formula; symmetry; system; theory; remark; ionisation energy [eV]
CaCd₂Sb₂; P3̄m1; (011̄2)-oriented surface, from the bulk band edges; ML-HSE; -; 4.1
La₂Ge₂S₇; Cmc2₁; (100)-oriented surface, from the bulk band edges; ML-HSE; -; 6.2
Sr₈PtTi₂O₁₄; C2; (001)-oriented surface, from the bulk band edges; ML-HSE; -; 4.1
CaNdAlO4; Cmcm; (130) surface, from the bulk band edges; ML-HSE; 4f levels left out; 5.7
ScInF₆; P6₃mc; (112̄0)-oriented surface, from the bulk band edges; ML-r2SCAN+U; -; 11.4
Hf₃GaSb₄Ir₃Ru; P3; (0001)-oriented surface, from the bulk band edges; ML-HSE; -; 4.7
LaTiOsO6; P312; (11-22) surface, from the bulk band edges; ML-HSE; -; 6.6
C₃H₆CdO₆; C2/c; (111̄)-oriented surface, from the bulk band edges; ML-r²SCAN; -; 7.1
Zn₃GaN₃; Pmn2₁; (210)-oriented surface, from the bulk band edges; ML-r²SCAN; -; 4.7
Ca2YbSbO6; Pc; (10-2) surface, from the bulk band edges; ML-r²SCAN; -; 5.0
Y₅Na₂O₁₂; C2/m; (100)-oriented surface, from the bulk band edges; ML-r²SCAN; -; 4.3
La₂MgO₂Se₂; Ibam; (001)-oriented surface, from the bulk band edges; ML-r²SCAN; -; 5.9